Estimates, from a fitted model

# ML-estimated transverse sound velocity [km/s]; ML-estimated linear thermal expansion coefficient [ppm/K]; ML-estimated ΔH_f [eV/atom]
Gd0.8Sm0.2 is 1.66 12 -0.07
Pt3Ge4 is 1.99 12 -0.41
Y0.8832In0.0768S is 3.03 13 -2.19
Hf3TiMn3Sb5 is 2.30 13 -0.50
Ca2ZnSbP is 2.80 14 -0.97
Rb10Ag3Sn2I21 is 1.15 36 -1.12
ZrCoP is 4.03 9 -1.19
GaS0.57Te0.43 (P-6m2) is 2.03 11 -0.79